* BeCdSi$_2$As$_4$ (I$\bar{4}$), silver dopant on a silicon site (AgSi): an ML model of the study of a defect (r2SCAN, against HSE06's band edges) (remark: further charges may be stable) defect formation energy E$_f$ (E$_F$ at midgap, most favorable chemical potentials) 1.5 eV
* thortveitite-type indium disilicate, niobium dopant on a silicon site (NbSi), at the allowed chemical potentials that minimize its formation energy: ML-r2SCAN with HSE06 band edges (remark: further charges may be stable) defect formation enthalpy with the Fermi energy at midgap 0.4 eV